Rough figures, taken from calculations and perturbed at random.

Density functional theory with approximate DFT (r2SCAN) puts the (2−/3−) thermodynamic transition level above the valence band edge for the vacancy–vacancy complex (v(Sc)–v(O)) in C-type scandium sesquioxide at about 4.5 eV.
For a-Ti0.33(Si,Ge)0.67/Si0.5Ge0.5 contact sample 1 with the Ga dopant at void site 1 of the film (neighbours: 4 Ge, 1 Si), we find the approximate r²SCAN (VASP, relaxed) segregation energy relative to the bulk to be -0.05 eV.
In approximate HSE06 with spin–orbit coupling, the valence-band edge of InAs above that of Al0.375Ga0.625As0.125Sb0.875 associated with the InAs–Al0.375Ga0.625As0.125Sb0.875 heterointerface grown on GaSb(001) is about -0.27 eV.
Evaluating the lowest energy found relative to the nearest-neighbour configuration for defects 3.73 Å apart in charge state -1 for the Ca–As complex (Ca(Ga)–As(N)) in gallium mononitride (GaN) (remark: As_N–Ca_Ga can rearrange into a lower defect) with approximate DFT (r2SCAN) gives -0.85 eV.
Method: approximate LDA (VASP); property: grain boundary segregation energy per defect; structure: a Σ9(114) grain boundary in Co, second form, with F in hole 1 and F in hole 3; value: -1.57 eV.
Entry for trigonal Mg3Sb2 (0001) on cubic K2Te (111): approximate r²SCAN+rVV10 with HSE06 band edges conduction-band edge of Mg3Sb2 above that of K2Te = about 0.31 eV.
Property: segregation energy relative to the bulk; system: B for Si in plane 3 (site 3, with 4 Si as neighbours) at a contact of amorphous Ti0.50(Si,Ge)0.50 on Si0.5Ge0.5, wide sample 6; approximate r²SCAN (VASP, relaxed) value: 0.0 eV.
Approximate hybrid DFT (HSE06) | the B–Al complex (B(N)–Al(B)) in h-boron nitride (P6_3/mmc) | (1+/0) thermodynamic transition level above the valence band edge | 1.38 eV
If approximate hybrid DFT (HSE06) is used for the Be–Be complex (Be(B)–Be(B)) in cubic boron nitride (remark: a level of Be_B–Be_B(0) may be missing), the resulting association energy for EF at the VBM (energy released on pairing) is 0.6 eV.
Note that the approximate r²SCAN+rVV10 ideal work of separation (W_sep) for orthorhombic YScO3 (100) on a cubic PbTiO3 (110) substrate is 2.73 J/m2.
As for Cl diffusing interstitially in gallium mononitride (GaN) (+1 charge state), the barrier to long-range migration in three dimensions with approximate DFT (r2SCAN) comes out at about 0.85 eV.
The predicted highest transition state energy for dopant hopping for vacancy-mediated Te diffusion on the As sublattice in aluminium arsenide (AlAs) (neutral), using approximate DFT (r2SCAN), is 2.5 eV.
With the approximate r²SCAN+rVV10 with HSE06 band edges functional, the conduction-band edge of Ca(OH)2 above that of PbFI for a Ca(OH)2/PbFI heterobilayer works out to 3.47 eV.
We report the approximate r²SCAN+rVV10 with HSE06 band edges valence-band edge of Cu2ZnGeS4 above that of La2Hf2O7 for tetragonal Cu2ZnGeS4 (110) on cubic La2Hf2O7 (110) as about 2.02 eV.
The valence-band edge of AlAs0.875Sb0.125 above that of Al0.25Ga0.75As obtained with approximate HSE06 with spin–orbit coupling for the AlAs1−xSbx (x = 0.125)–AlxGa1−xAs (x = 0.25) heterointerface grown on AlAs0.875Sb0.125(001) is -0.31 eV.
The segregation energy at the most favorable site for In solute in Ti at 750 K, according to approximate DFT (r2SCAN), is -0.1 eV.
